{"compound": "ScSbSe3", "space_group": "R3m", "system": "N on Se's site", "method": "ML-r²SCAN+rVV10 with HSE06 band edges", "remark": "further charges may be stable", "(0/-) thermodynamic transition level above the valence band edge [eV]": 0.00}
{"compound": "tetragonal Cd3WN4", "space_group": "I-42m", "system": "tungsten interstitial", "method": "ML-r²SCAN with HSE06 band edges", "remark": "further charges may be stable", "(0/-) thermodynamic transition level above the valence band edge [eV]": 2.09}
{"compound": "tetragonal Zn5TeSe4", "space_group": "I-4", "system": "selenium antisite on the tellurium site", "method": "ML-HSE06", "remark": "further charges may be stable", "(0/-) thermodynamic transition level above the valence band edge [eV]": 2.45}
{"compound": "monoclinic RbTaO3", "space_group": "C2/m", "system": "molybdenum substituting for tantalum", "method": "ML-r²SCAN with HSE06 band edges", "remark": "further charges may be stable", "(0/-) thermodynamic transition level above the valence band edge [eV]": 4.22}
{"compound": "tetragonal Zr2Pt2GaBi", "space_group": "I-42d", "system": "tin substituting for bismuth", "method": "ML-r²SCAN with HSE06 band edges", "remark": "further charges may be stable", "(0/-) thermodynamic transition level above the valence band edge [eV]": 0.01}
{"compound": "tetragonal Ni2ZnN2", "space_group": "I4/mmm", "system": "silicon substituting for nitrogen", "method": "ML-r²SCAN with HSE06 band edges", "remark": "further charges may be stable", "(0/-) thermodynamic transition level above the valence band edge [eV]": 0.81}
{"compound": "In2AsP", "space_group": "P-4m2", "system": "Sn on In's site", "method": "ML-HSE06", "remark": "further charges may be stable", "(0/-) thermodynamic transition level above the valence band edge [eV]": 1.30}
{"compound": "tetragonal Zn2TeSe", "space_group": "P-4m2", "system": "nitrogen substituting for tellurium", "method": "ML-r²SCAN+rVV10 with HSE06 band edges", "remark": "further charges may be stable", "(0/-) thermodynamic transition level above the valence band edge [eV]": 0.04}
{"compound": "rhombohedral Sb2Te2Se", "space_group": "R-3m", "system": "nitrogen substituting for tellurium", "method": "ML-r²SCAN+rVV10 with HSE06 band edges", "remark": "further charges may be stable", "(0/-) thermodynamic transition level above the valence band edge [eV]": 0.00}
{"compound": "tetragonal Cd2TeSe", "space_group": "P-4m2", "system": "iodine substituting for tellurium", "method": "ML-r²SCAN+rVV10 with HSE06 band edges", "remark": "further charges may be stable", "(0/-) thermodynamic transition level above the valence band edge [eV]": 1.73}
{"compound": "triclinic CsSnSe3", "space_group": "P-1", "system": "fluorine substituting for selenium", "method": "ML-HSE06", "remark": "further charges may be stable", "(0/-) thermodynamic transition level above the valence band edge [eV]": 1.37}
{"compound": "monoclinic K(NH3)2Br", "space_group": "C2/c", "system": "nitrogen interstitial", "method": "ML-r²SCAN with HSE06 band edges", "remark": "further charges may be stable", "(0/-) thermodynamic transition level above the valence band edge [eV]": 3.14}
{"compound": "MgZn4O5", "space_group": "P3m1", "system": "Zn vacancy", "method": "ML-HSE06", "remark": "further charges may be stable", "(0/-) thermodynamic transition level above the valence band edge [eV]": 0.70}
{"compound": "tetragonal SrZnPF", "space_group": "P4/nmm", "system": "lithium substituting for strontium", "method": "ML-DD-RSH-CAM", "remark": "further charges may be stable", "(0/-) thermodynamic transition level above the valence band edge [eV]": 0.05}
{"compound": "LiSrCeS3", "space_group": "Pnma", "system": "Rh on S's site", "method": "ML-r²SCAN with HSE06 band edges", "remark": "further charges may be stable", "(0/-) thermodynamic transition level above the valence band edge [eV]": 1.60}
{"compound": "Al2W2SO12", "space_group": "Pbcn", "system": "W on Al's site", "method": "ML-HSE06", "remark": "further charges may be stable", "(0/-) thermodynamic transition level above the valence band edge [eV]": 5.13}
{"compound": "hexagonal La3(TeO6)(BO3)", "space_group": "P6_3", "system": "nitrogen substituting for oxygen", "method": "ML-DD-RSH-CAM", "remark": "further charges may be stable", "(0/-) thermodynamic transition level above the valence band edge [eV]": 3.37}
{"compound": "trigonal CaYIO6", "space_group": "P-31c", "system": "iron substituting for oxygen", "method": "ML-HSE06", "remark": "further charges may be stable", "(0/-) thermodynamic transition level above the valence band edge [eV]": 3.79}
{"compound": "ScAsS3", "space_group": "Pnma", "system": "C on As's site", "method": "ML-HSE06", "remark": "further charges may be stable", "(0/-) thermodynamic transition level above the valence band edge [eV]": 0.69}
{"compound": "BN", "space_group": "F-43m", "system": "interstitial H", "method": "ML-r²SCAN with HSE06 band edges", "remark": "further charges may be stable", "(0/-) thermodynamic transition level above the valence band edge [eV]": 4.13}
{"compound": "cubic NaTlMg6S8", "space_group": "Fm-3m", "system": "missing sodium atom", "method": "ML-HSE06", "remark": "further charges may be stable", "(0/-) thermodynamic transition level above the valence band edge [eV]": 0.27}
{"compound": "hexagonal Pb2I3Br", "space_group": "P6_3mc", "system": "hydrogen interstitial", "method": "ML-DD-RSH-CAM", "remark": "further charges may be stable", "(0/-) thermodynamic transition level above the valence band edge [eV]": 2.07}
{"compound": "Na3Ca2NbSe6", "space_group": "C2/m", "system": "Se vacancy", "method": "ML-r²SCAN+rVV10 with HSE06 band edges", "remark": "further charges may be stable", "(0/-) thermodynamic transition level above the valence band edge [eV]": 1.54}
{"compound": "monoclinic IrSbAs", "space_group": "P2_1/c", "system": "missing antimony atom", "method": "ML-r²SCAN with HSE06 band edges", "remark": "further charges may be stable", "(0/-) thermodynamic transition level above the valence band edge [eV]": 0.53}